compound & space group & case & functional & remark & transition level above valence band (0/-1) [eV] \\
\hline
Ba$_{2}$O$_{4}$Si & Pnma, orthorhombic & N atom occupying an O lattice site & ML-DFT-HSE06 & further charges may be stable & 2.72 \\
AsO$_{5}$Sb & P2$_{1}$2$_{1}$2$_{1}$, orthorhombic & C atom occupying a Sb lattice site & ML-DFT-HSE06 & further charges may be stable & 1.83 \\
PdGeS3 & C2/m & Pd vacancy & ML-DFT-HSE06 & further charges may be stable & 0.86 \\
BaMo$_{4}$O$_{16}$P$_{2}$ & I$\bar{4}$2m, tetragonal & N atom occupying an O lattice site & ML-DFT-HSE06 & further charges may be stable & 1.88 \\
CdIn4As4S & R3m & Si on As's site & ML-r²SCAN+rVV10 with HSE06 band edges & further charges may be stable & 0.03 \\
Bi$_{7}$O$_{18}$Sb$_{3}$ & P1, triclinic & Fe atom occupying a Sb lattice site & ML-DD-RSH-CAM & further charges may be stable & 0.94 \\
Na$_{3}$O$_{3}$Sb & I$\bar{4}$3m, cubic & C atom occupying an O lattice site & ML-r²SCAN with HSE06 band edges & further charges may be stable & 3.06 \\
Ga2Si4O11 & P-1 & Si on Ga's site & ML-DFT-HSE06 & further charges may be stable & 5.08 \\
Sc$_{2}$Se$_{3}$ & C2/m, monoclinic & Zn atom occupying a Sc lattice site & ML-DFT-HSE06 & further charges may be stable & 0.02 \\
FSY & P2$_{1}$/c, monoclinic & vacant F site & ML-r²SCAN with HSE06 band edges & further charges may be stable & 3.48 \\
Sb2Se3 & C2/m & Mn on Sb's site & ML-DD-RSH-CAM & further charges may be stable & 0.09 \\
S$_{2}$W & P6$_{3}$/mmc, hexagonal & vacant S site & ML-DFT-HSE06 & further charges may be stable & 1.21 \\